Crystal & Space group & Method & Remark & Estimated E_g [eV] \\
\hline
TaNb3Zn2Ga6Ir8 & P-4m2 & ML-r2SCAN & - & 0.0 \\
La2Au15Sn2 & R-3m & ML-r2SCAN & - & 0.0 \\
PrTaGa2O7 & Cmcm & ML-r2SCAN & 4f levels left out & 3.9 \\
Zr3InSn & Cmcm & ML-r2SCAN & - & 0.0 \\
FeCo2Rh2 & C2 & ML-r2SCAN & - & 0.0 \\
Ni3Ge & Immm & ML-r2SCAN & - & 0.0 \\
Mg2Zn2PSeSBr & Pc & ML-r2SCAN & - & 2.5 \\
Mg4HfN4 & P1 & ML-r2SCAN & - & 1.8 \\
MgHfTi6 & P4/mmm & ML-r2SCAN & - & 0.0 \\
Na3GaAlSi2 & P4/mmm & ML-r2SCAN & - & 0.0 \\
KPd2Ge2 & C2/c & ML-r2SCAN & - & 0.0 \\
Ag2InAsSe4 & P1 & ML-r2SCAN & - & 0.7 \\